# Neural-network predictions for known or invented materials (not first-principles results)

formula & space group & case & functional & result \\
\hline
Ca$_{2}$PtFe$_{3}$P$_{4}$ & No. 186 & - & ML-DFT (r2SCAN) & bulk modulus K 84 GPa \\
Ti$_{5}$Al$_{4}$Sn$_{2}$Rh$_{5}$ & No. 8 & - & ML-DFT (r2SCAN) & formation enthalpy -0.78 eV atom⁻¹ \\
Pd & No. 225 & O at infinite dilution & ML-DFT (r2SCAN) & heat of solution with respect to the pure elemental solute 0.49 eV \\
RuGaAl$_{14}$ & No. 139 & (111) slab & ML-RPBE & hydrogen adsorption energy calculated with the RPBE functional -0.07 eV \\